Values estimated by a neural network for known or invented materials.

When monoclinic Zr2CoSb [No. 11] is calculated with ML-r²SCAN, the longitudinal sound speed is 5.13 km/s.
We ran ML-r²SCAN on Be2SiON2 [I-4m2] (at 300 K) and found that its frequency below which heat is carried (90%) is 466 cm-1.
When tetragonal VZn2Fe8ReNi3 [No. 139] is calculated with ML-r²SCAN, the wavelength (dip in reflectance) is 501 nm.
When Ca5In2Sb [I4/mcm] is calculated with ML-r²SCAN, the elastic constant (C12) is 21 GPa.
We ran ML-r2SCAN+rVV10 shifted to the HSE06 gap on orthorhombic CsCd2Cl5 [No. 63] and found that its birefringence at long wavelengths is 0.0186.
When tetragonal K2Ba4Br5Cl5 [No. 115] is calculated with ML-r2SCAN+rVV10, the highest phonon frequency is 204 cm-1.
When La2CaI8 [C2/m] is calculated with ML-r2SCAN+rVV10, the estimated least direct gap with spin-orbit coupling is 2.34 eV.
We ran ML-r²SCAN on BaLaPtZn [P4mm] and found that its lowest plasmon is 10.0 eV.
When rhombohedral Ba3Sr3La2Rh2O12 [No. 167] is calculated with ML-PBEsol+U, the birefringence is 0.158.
We ran ML-r²SCAN on cubic Hf10Ti5Al3Ga3Sn6 [No. 216] and found that its rms Fermi velocity is 2.02 ×10⁵ m/s.
When rhombohedral TaON [No. 166] (at 300 K) is calculated with ML-r²SCAN, the isochoric heat capacity is 2.48 MJ/(m³ K).
When cubic Ba2AgP [No. 225] is calculated with ML-r2SCAN+rVV10 shifted to the HSE06 gap, the refractive index at 589 nm is 3.27.
We ran ML-r²SCAN on Pd2AuGe7 [P4mm] and found that its elastic constant (C12) is 87 GPa.
We ran ML-r²SCAN on rhombohedral CaRh4As2Si [No. 166] and found that its reflectance (450 nm) is 48.5 %.
When monoclinic Ni3Sn4 (001) on top of cubic C (110) is calculated with ML-r2SCAN+rVV10, the interface dipole is -1.67 eV.
When trigonal BaSr2MgSi2O8 [No. 164] is calculated with ML-r²SCAN, the electron polaron mass is 0.79 m_e.